Surrogate-model predictions

monoclinic TaSe$_{3}$ (001) deposited on tetragonal CdZnTe$_{2}$ (112) [zincblende (110)]
functional: estimated r2SCAN+rVV10
remark: this method failed a lab check: work of separation
work of separation W$_{sep}$: 0.31 J m-2

cubic TbHg (111) deposited on tetragonal NbPd$_{3}$ (101)
functional: estimated r2SCAN+rVV10
work of separation W$_{sep}$: 3.66 J m-2

hexagonal Tm (0001) deposited on rhombohedral GaF$_{3}$ (0001)
functional: estimated r2SCAN+rVV10
remark: this method failed a lab check: work of separation
work of separation W$_{sep}$: 3.71 J m-2

cubic CdS (100) deposited on orthorhombic SrZrO$_{3}$ (010)
functional: estimated r2SCAN+rVV10
work of separation W$_{sep}$: 1.1 J m-2

P4/mmm TiAl(101) on P63mc CdS(11-20)
functional: estimated r2SCAN+rVV10
remark: this method failed a lab check: work of separation
work of separation W$_{sep}$: 1.85 J m-2

cubic LaPt$_{2}$ (110) deposited on cubic KTaO$_{3}$ (110)
functional: estimated r2SCAN+rVV10
remark: this method failed a lab check: work of separation
work of separation W$_{sep}$: 1.63 J m-2

I4/mmm Sr2TiO4(001) on P212121 As2O5(100)
functional: estimated r2SCAN+rVV10
work of separation W$_{sep}$: 1.52 J m-2

Pd(001) on W5Si3(101) (W5Si3 structure)
functional: estimated r2SCAN+rVV10
remark: this method has passed no lab check, and failed one on pairs that react
work of separation W$_{sep}$: 4.48 J m-2

tetragonal NbPd$_{3}$ (001) deposited on α-Pa (110)
functional: estimated r2SCAN+rVV10
work of separation W$_{sep}$: 4.33 J m-2

Fm-3m LaMg3(100) on Fm-3m Pd(100)
functional: estimated r2SCAN+rVV10
work of separation W$_{sep}$: 3.78 J m-2

cubic SnF$_{3}$ (111) deposited on 6H SiC (0001)B
functional: estimated r2SCAN+rVV10
work of separation W$_{sep}$: 2.32 J m-2

Ag (111)/SrF$_{2}$ (110) interface
functional: estimated r2SCAN+rVV10
remark: this method failed a lab check: a work of adhesion's change between two substrates
work of separation W$_{sep}$: 0.4 J m-2

zircon-type ZrSiO$_{4}$ (110) deposited on xenotime TbPO$_{4}$ (110)
functional: estimated r2SCAN+rVV10
work of separation W$_{sep}$: 1.44 J m-2

InSe (0001) [P6$_{3}$/mmc] deposited on hexagonal LaSeF (0001)
functional: estimated r2SCAN+rVV10
work of separation W$_{sep}$: 0.34 J m-2

tetragonal VNi$_{3}$ (001) deposited on AlB2-type YbSi$_{2}$ (11$\bar{2}$0)
functional: estimated r2SCAN+rVV10
work of separation W$_{sep}$: 3.34 J m-2

α-Pt$_{2}$Si (100) deposited on cubic SrMg (111)
functional: estimated r2SCAN+rVV10
work of separation W$_{sep}$: 2.84 J m-2

cubic VH$_{2}$ (110) deposited on hexagonal LaCu$_{2}$ (10$\bar{1}$0)
functional: estimated r2SCAN+rVV10
work of separation W$_{sep}$: 2.61 J m-2

hexagonal Hf (0001) deposited on fcc Ag (111)
functional: estimated r2SCAN+rVV10
work of separation W$_{sep}$: 2.97 J m-2

orthorhombic Pd$_{3}$S (001) deposited on fcc Pt (110)
functional: estimated r2SCAN+rVV10
work of separation W$_{sep}$: 3.28 J m-2

hexagonal Ta$_{2}$AlC (0001) deposited on tetragonal Zr$_{2}$Ni (101)
functional: estimated r2SCAN+rVV10
work of separation W$_{sep}$: 4.25 J m-2

P-3m1 Sc2C(0001) on Fm-3m Al(100)
functional: estimated r2SCAN+rVV10
work of separation W$_{sep}$: 2.87 J m-2

antifluorite Mg$_{2}$Si (111) deposited on orthorhombic SrZnO$_{2}$ (100)
functional: estimated r2SCAN+rVV10
work of separation W$_{sep}$: 1.3 J m-2

InSe (0001) [P6$_{3}$/mmc] deposited on orthorhombic PbBr$_{2}$ (001)
functional: estimated r2SCAN+rVV10
work of separation W$_{sep}$: 0.19 J m-2

rhombohedral PdCoO$_{2}$ (01$\bar{1}$2) deposited on orthorhombic BiInO$_{3}$ (010)
functional: estimated r2SCAN+rVV10
remark: this method failed a lab check: work of separation
work of separation W$_{sep}$: 1.93 J m-2

monoclinic Nb$_{2}$Se (100) deposited on tetragonal MnF$_{2}$ (100)
functional: estimated r2SCAN+rVV10
remark: this method failed a lab check: work of separation
work of separation W$_{sep}$: 1.11 J m-2

orthorhombic Pd$_{7}$Se$_{4}$ (010) deposited on orthorhombic MgTe$_{2}$O$_{5}$ (001)
functional: estimated r2SCAN+rVV10
remark: this method failed a lab check: work of separation
work of separation W$_{sep}$: 0.88 J m-2

fcc Pt (111) deposited on A15 Cr$_{3}$Si (100)
functional: estimated r2SCAN+rVV10
work of separation W$_{sep}$: 4.92 J m-2

Pca21 PtGeSe(010) on I-42d AgGaSe2(101)
functional: estimated r2SCAN+rVV10
work of separation W$_{sep}$: 0.66 J m-2

P4/nmm Ta2Se(001) on Fm-3m ScB12(100)
functional: estimated r2SCAN+rVV10
work of separation W$_{sep}$: 0.57 J m-2

Fm-3m Mg2Sn(110) on F-43m CdTe(110)
functional: estimated r2SCAN+rVV10
work of separation W$_{sep}$: 1.12 J m-2

hexagonal PdTe (10$\bar{1}$0) deposited on cubic SrF$_{2}$ (110)
functional: estimated r2SCAN+rVV10
remark: this method failed a lab check: work of separation
work of separation W$_{sep}$: 0.34 J m-2

tetragonal Pd$_{4}$S (110) deposited on rhombohedral LaCuO$_{3}$ (01$\bar{1}$2)
functional: estimated r2SCAN+rVV10
work of separation W$_{sep}$: 2.62 J m-2